# Learned estimates of DFT results for possibly hypothetical materials (not simulated directly)

Calculations on Ho23Y6C [Fm-3m, cubic] with ML-r²SCAN yield a T_Debye of 193 K.
Calculations on RuNi2B2 [P4/mbm, tetragonal] with ML-r²SCAN yield a T_Debye of 587 K.
With ML-r²SCAN, we obtain for CoVB2 [Pnma, orthorhombic] a T_Debye of 872 K.
With ML-r²SCAN, we obtain for RhTmB4 [Pbam, orthorhombic] a T_Debye of 652 K.
With ML-r²SCAN, we obtain for PtAgAlY [F-43m, cubic] a T_Debye of 181 K.
With ML-r²SCAN, we obtain for Pb2Mg2Ca [P4/nmm, tetragonal] a T_Debye of 197 K.
With ML-r²SCAN, we obtain for Pd4Ca2Ge3Si [P-4m2, tetragonal] a T_Debye of 262 K.
With ML-r²SCAN, we obtain for Cu9InNpHf2Se11 [P-1, triclinic] a T_Debye of 228 K.
Calculations on RhMn2Y4BaSe9 [I4/mmm, tetragonal] with ML-r²SCAN yield a T_Debye of 272 K.
Calculations on W2ScB6 [R-3m, rhombohedral] with ML-r²SCAN yield a T_Debye of 764 K.
Calculations on Cu2Ba3O7 [R-3m, rhombohedral] with ML-r²SCAN yield a T_Debye of 348 K.
Calculations on Al3Ba3Y2 [Pm, monoclinic] with ML-r²SCAN yield a T_Debye of 196 K.